a solid solution of technetium in copper at a temperature of 800 K was studied in ML-r²SCAN, where its grain boundary segregation free energy equals -0.29 eV.
ordered Hf$_{1.5}$Ti$_{1.5}$Mg$_{2}$O$_{8}$ (C2/m, monoclinic) was studied in ML-r²SCAN, where its compression modulus equals 150 GPa.
Within ML-r²SCAN, Ti$_{4}$Ta$_{2}$C$_{5}$F (C2/m, monoclinic) is found to have a Drude plasma frequency of 3.99 eV.
SrV6Bi3Te9I7 (P-1) was studied in ML-r²SCAN, where its compression modulus equals 18.0 GPa.